# Approximate values from a learned model for known or invented materials

Q: What does ML-DFT (r2SCAN) give for Nb4CaK3O12 (P42mc, #105)?
A: The bulk modulus K is 180 GPa.

Task: estimate the ML-DFT (r2SCAN) result for Cu2IrLa4Si3HBr (P3m1, #156).
Answer: bulk modulus K 72 GPa

Q: What does ML-DFT (r2SCAN) give for HfEr2Y2CaSe9 (P21, #4)?
A: The bulk modulus K is 53 GPa.

Q: What does ML-DFT (r2SCAN) give for ScGaNiO4 (P-1)?
A: The bulk modulus K is 182 GPa.